Estimates, from a fitted model

For each compound: ML-estimated band gap [electronvolts]; ML-estimated static dielectric constant; ML-estimated Debye characteristic temperature [K]; ML-estimated formation enthalpy [eV/atom]
Fe<sub>2</sub>Cu<sub>3</sub>P<sub>0.6</sub>Se<sub>5.4</sub>O<sub>18</sub>, 2.57, 10.2, 317, -1.13
Sn<sub>2</sub>SbS<sub>1.91</sub>Se<sub>0.09</sub>I<sub>3</sub>, 1.60, 36.2, 146, -0.40
Se<sub>3</sub>Ti, 0.53, 15.9, 233, -1.01
Cs<sub>4</sub>Te<sub>4</sub>In<sub>2</sub>Pt<sub>3</sub>S<sub>4</sub>, 1.40, 9.6, 137, -0.83
Li0.9K0.1Ca3SbO6, 4.75, 14.0, 510, -2.75
Er<sub>0.76</sub>Mn<sub>1.24</sub>O<sub>3</sub>, 1.38, 15.4, 474, -2.84
K0.97Li0.03ClO3, 7.96, 5.1, 249, -0.83
NaAs<sub>3</sub>Si<sub>3</sub>, 1.90, 13.4, 264, -0.29
KTl<sub>0.03</sub>In<sub>0.97</sub>Te<sub>2</sub> (I4/mcm), 1.71, 12.0, 151, -0.79
LiCu3TiTe3.84S0.16, 1.31, 9.8, 203, -0.53
Ba<sub>3</sub>Sr<sub>2</sub>As<sub>4</sub>, 0.91, 19.8, 201, -1.26
Be0.12Cd0.88Te, 1.77, 10.4, 166, -0.49
Dy2Ti2Se2O5, 1.15, 29.8, 349, -3.10
Ga<sub>5</sub>C<sub>2.8</sub>B<sub>0.2</sub>N, 1.63, 17.6, 469, 0.05
Ba<sub>2</sub>SmGaS<sub>5</sub>, 3.00, 15.3, 259, -2.04
BaFe4NiO8, 1.86, 14.3, 441, -1.91
Ge<sub>0.42</sub>Sn<sub>0.58</sub>S, 1.33, 25.2, 234, -0.47
Tl6CuTe1.98W0.02O10, 2.30, 21.4, 189, -1.00
KBiS<sub>1.98</sub>Se<sub>0.02</sub>, 1.28, 44.5, 225, -0.81
YAgS<sub>2</sub> (R-3m), 2.66, 14.4, 241, -1.58
HoScCd<sub>2</sub>O<sub>5</sub>, 3.47, 16.7, 370, -2.74
AlInSe<sub>3</sub>, 2.33, 10.4, 210, -0.89
TlCrGeS<sub>4</sub>, 1.55, 15.7, 219, -0.64
Mg0.8Fe0.2MoO4, 2.64, 7.7, 414, -2.29